Output of a DFT surrogate for known or invented materials (not calculations).

compound, symmetry, system, method, remark, result
Ca2CuSeO6, I4/m, "(001) surface, from the bulk band edges", ML-DFT (r2SCAN), -, E_vac − E_VBM 4.05 eV
MoV on top of a-SiO2, -, -, ML-DFT (r2SCAN), a learned potential made the glass, work of adhesion Wad for rigid separation 2.03 J/m^2
a-Mg0.52Si0.48O1.04N0.293, -, -, ML-r2SCAN+rVV10, a learned potential made the glass, density ρ 2.86 g/cm^3
"a-Si-La-O-N (cation ratio Si:La = 84:16, N/(N+O) = 0.09)", -, -, ML-DFT (r2SCAN), a learned potential made the glass, formation energy E_f -2.84 eV per atom
amorphous 85SiO2-15ZrO2 (mol%), -, -, ML-r2SCAN with HSE06's shift, a learned potential made the glass; this method failed a lab check, predicted Tauc gap energy ET 6.13 eV
"tetragonal SrO2(001)/cubic CoAl(100) interface, coincidence cell 3", -, -, ML-r2SCAN+rVV10, this method failed a lab check, work of interfacial separation 5.07 J/m^2
Ge(111) with a HfB2 overlayer, -, -, ML-DFT (r2SCAN), -, interfacial energy per unit area (γ_int) 1.93 J/m^2
SrCaCdP2, Cmc21, S on P's site, ML-r2SCAN+rVV10 with HSE06 band edges, further charges may be stable, (1+/0) charge transition level above the VBM 1.48 eV
Al1 Au6 Cu5, Cmmm, -, ML-DFT (r2SCAN), -, B0 157 GPa
Ba1 Ce1 Sb2, R-3m, "neutral Ce vacancy (V(Ce)), cerium chemical potential at its upper limit", ML-DFT (r2SCAN), -, formation energy E_f 5.49 eV
NaTiO3·H2O, Pnma, "H vacancy (V(H)), in the growth limit that most favours this defect", ML-r2SCAN+rVV10 with HSE06 band edges, further charges may be stable, formation energy (EF = Eg/2) 1.16 eV
β-K2SO4(001)/tetragonal AlGaAs2(100) [zincblende (110)] interface, -, -, ML-r2SCAN+rVV10 with HSE06 band edges, -, valence band discontinuity ΔEv (positive if higher in K2SO4) -3.01 eV